Rough figures, taken from calculations and perturbed at random

We ran approximate r2SCAN meta-GGA on migration of the Ta_{W}–Vac_{W} pair in tungsten (Im-3m, cubic) (bcc) and found that its Em (3D) is 1.75 eV.
We ran approximate HSE06 hybrid DFT on Co_{i} diffusion in lanthanum oxide (P-3m1, trigonal) (hexagonal, +1 charge state, unpaired electrons: 2) and found that its migration barrier in the (0 0 1) plane is 1.47 eV.
When Cr_{i} diffusion in boron arsenide (F-43m, cubic) (zinc-blende, neutral) is calculated with approximate r2SCAN meta-GGA (remark: At the highest saddle the closed shell isn't the lowest electronic state; If the spin changes on the way, to 4 unpaired electrons, the barrier in r2SCAN could be as low as 1.86 eV; If the spin changes on the way, to 4 unpaired electrons, the barrier in HSE06 could be as low as 1.51 eV; If the spin changes on the way, to 2 unpaired electrons, the barrier in r2SCAN in the smaller cell could be as low as 2.58 eV), the Em (3D) is 3.63 eV.
We ran approximate r2SCAN meta-GGA on migration of the Cd_{Zn}–Vac_{Zn} pair in zinc telluride (F-43m, cubic) (zinc-blende, -2 charge state) and found that its Em (3D) is 1.57 eV.
We ran approximate r2SCAN meta-GGA on Pt_{i} diffusion in scandium oxide (Ia-3, cubic) (bixbyite, +2 charge state) and found that its Em (3D) is 1.33 eV.
When migration of the Ge_{Au}–Vac_{Au} pair in gold (Fm-3m, cubic) (fcc) is calculated with approximate r2SCAN meta-GGA, the Em (3D) is 0.07 eV.
We ran approximate r2SCAN meta-GGA on migration of the Re_{Cu}–Vac_{Cu} pair in copper (Fm-3m, cubic) (fcc) (remark: The lowest form has the vacancy as far from the guest as the definition allows, so they may repel, and be kept together only by the definition) and found that its Em (3D) is 1.6 eV.
When Mn migration by the interstitial mechanism in HfO2 (P21/c) (monoclinic, charge +3, unpaired electrons: 4) is calculated with approximate HSE06 hybrid DFT, the migration barrier in the (1 0 0) plane is 3.13 eV.
We ran approximate HSE06 hybrid DFT on Co_{i} diffusion in zinc oxide (P63mc, hexagonal) (wurtzite, +2 charge state, unpaired electrons: 3) and found that its migration barrier in the (0 0 1) plane is 0.7 eV.
When S_{i} diffusion in gallium arsenide (F-43m, cubic) (zinc-blende, neutral) is calculated with approximate r2SCAN meta-GGA, the Em (3D) is 1.51 eV.
We ran approximate r2SCAN meta-GGA on Co_{i} diffusion in germanium dioxide (P42/mnm, tetragonal) (rutile, +3 charge state) (remark: At the highest saddle the closed shell isn't the lowest electronic state; If the spin changes on the way, to 4 unpaired electrons, the barrier in r2SCAN in the smaller cell could be as low as 1.75 eV; If the spin changes on the way, to 2 unpaired electrons, the barrier in r2SCAN could be as low as 1.59 eV; If the spin changes on the way, to 2 unpaired electrons, the barrier in HSE06 could be as low as 1.46 eV) and found that its ΔEm ([1 -1 0] direction) is 2.7 eV.
When As_{i} diffusion in alumina (R-3c, rhombohedral) (corundum, -1 charge state) is calculated with approximate HSE06 hybrid DFT, the Em (3D) is 1.29 eV.
When migration of the Cl_{O}–Vac_{O} pair in lanthanum aluminate (R-3c, rhombohedral) (rhombohedral, +3 charge state) is calculated with approximate r2SCAN meta-GGA (remark: The guest and the vacancy have formal charges of one sign, so they may repel, and be kept together only by the definition), the Em (3D) is 0.79 eV.
When Ti_{i} diffusion in hafnium silicate (I41/amd, tetragonal) (zircon-type, +4 charge state) is calculated with approximate HSE06 hybrid DFT (remark: r2SCAN's barrier changed by +0.55 eV from the smaller supercell to the larger, so it may not be converged in the cell's size), the ΔEm ([0 0 1] direction) is 1.11 eV.
We ran approximate r2SCAN meta-GGA on Mn_{i} diffusion in zinc sulfide (F-43m, cubic) (zinc-blende, +2 charge state, unpaired electrons: 5) and found that its Em (3D) is 0.5 eV.
When P_{i} diffusion in IGZO (P2/m, monoclinic) (ordered crystalline, +5 charge state) is calculated with approximate r2SCAN meta-GGA (remark: In r2SCAN a form with the displaced host atom further from the guest, or the host further rearranged, lies up to 0.3 eV below the lowest compact form), the ΔEm ([0 1 0] direction) is 2.1 eV.